Values estimated by a neural network for known or invented materials (not first-principles results):

Within ML-r²SCAN, Cr3Ta2Zn4 [P-3m1, no. 164] is found to have a density of states at the Fermi energy of 0.31 per eV per atom.

Co3Zr2Ge [R-3m, no. 166] was studied in ML-r²SCAN, where its density of states at the Fermi energy equals 0.6 per eV per atom.